These calculated values have been blurred a little, so none is exact.

Method: approximate DFT-r2SCAN; property: segregation energy at the most favorable site; structure: the Cr impurity in Au at T = 800 K; value: -0.09 eV.
The segregation energy at the most favorable site for the Hg impurity in Ag at T = 650 K, according to approximate DFT-r2SCAN, is about -0.26 eV.
With approximate DFT-r2SCAN, the segregation energy at the most favorable site for the P impurity in Ag at T = 550 K is about -0.98 eV.
Evaluating the segregation energy at the most favorable site for the Si impurity in Ir at T = 550 K with approximate DFT-r2SCAN gives -1.40 eV.
